These calculated values have been blurred a little, so none is exact

approximate HSE06 run on hexagonal GaN, Nᵢ-B_Ga complex finished: E_bind ((B_Ga–Nᵢ)⁻ formed from B_Ga⁰ + Nᵢ⁻, energy cost of separating the pair) = 1.53 eV
approximate HSE06 run on 2H-MoS₂, P_S-N_S complex finished: E_bind ((N_S–P_S)⁰ formed from N_S⁰ + P_S⁻ + h⁺, energy cost of separating the pair) = 0.56 eV
approximate HSE06 run on 4H-SiC, Sc_Si-Al_Si complex finished: E_bind ((Al_Si–Sc_Si)²⁻ formed from Al_Si⁻ + Sc_Si⁻, energy cost of separating the pair) = -0.52 eV
approximate r²SCAN run on ZnSe (F-43m), Cl migration by the interstitial mechanism, zinc-blende, charge +1 finished: 3D migration barrier = 0.21 eV
approximate r²SCAN run on zinc blende InP (F-43m), migration of the Cl interstitial, q=-1 finished: 3D migration barrier = 0.52 eV
approximate HSE06 run on ZrSiO₄ (I4₁/amd), Hᵢ-V_O complex (remark: the atom fills the vacancy) finished: E_bind (Fermi level in the middle of the gap, energy cost of separating the pair) = 1.65 eV
approximate HSE06 run on HfSiO4 (I41/amd), vacancy of Hf next to a vacancy of O finished: transition level ε(2−/3−) measured from the VBM = 4.9 eV
approximate HSE06 run on monoclinic ZrO₂ (P2₁/c), migration of the F interstitial, q=+1 (remark: The r2SCAN search in 96 sites also met a path whose top is at only about 1.8 eV; The lowest form's or the saddle's largest moves, in the smaller cell and then in HSE06, add up to over 0.8 Å, so HSE06's value is less sure; At the highest saddle the closed shell isn't the lowest electronic state; If the spin changes on the way, to 2 unpaired electrons, the barrier in r2SCAN could be as low as 1.91 eV) finished: migration barrier in the (1 0 0) plane = 1.94 eV